Crystal  Symmetry  Functional  Result
LaMgCu4Sn2  R-3m  ML-r²SCAN  hydrostatic bulk modulus 81 GPa
monoclinic Ra2Mg2UZnS8  #9  ML-r²SCAN  SOC-corrected formation energy -1.7 eV per atom
tetragonal YAuPO  #129  ML-r²SCAN  cohesive energy Ec 5.3 eV per atom
rhombohedral Ba3AcAl8  #160  ML-r²SCAN  interband ε2 at 1.5 eV 27